A fitted model's guesses for possibly hypothetical materials (not simulated directly)

Q: What does ML-r2SCAN meta-GGA give for rhombohedral Al<sub>2</sub>LuO<sub>6</sub>Sc in R-3, no. 148?
A: The average electron effective mass is 3 m_e.

Q: What does ML-r2SCAN+U give for triclinic ClF<sub>2</sub>MnO<sub>8</sub>P<sub>2</sub> in P-1, no. 2?
A: The average electron effective mass is 5 m_e.

Task: estimate the ML-r2SCAN+rVV10 result for monoclinic Cr<sub>4</sub>P<sub>3</sub>S<sub>12</sub>Sb in C2/c, no. 15.
Answer: average electron effective mass 3 m_e

Q: What does ML-HSE06 with spin-orbit coupling where it matters, over all directions give for rhombohedral ordered ZnSe<sub>0.8</sub>Te<sub>0.2</sub> in R3m, no. 160?
A: The average electron effective mass is 0.14 m_e.

Q: What does ML-r2SCAN meta-GGA give for monoclinic Ag<sub>2</sub>O<sub>6</sub>Sc<sub>2</sub>Sn in C2/m, no. 12?
A: The average electron effective mass is 0.6 m_e.

Task: estimate the ML-r2SCAN+rVV10 result for monoclinic AlLa<sub>2</sub>Se<sub>5</sub> in C2/m, no. 12.
Answer: average electron effective mass 0.7 m_e

Task: estimate the ML-r2SCAN+rVV10 result for monoclinic Ag<sub>2</sub>Rb<sub>2</sub>Te<sub>4</sub>Th in C2/m, no. 12.
Answer: average electron effective mass 0.6 m_e

Task: estimate the ML-r2SCAN meta-GGA result for monoclinic Bi<sub>3</sub>Mo<sub>2</sub>O<sub>12</sub>Y in C2/c, no. 15.
Answer: average electron effective mass 3 m_e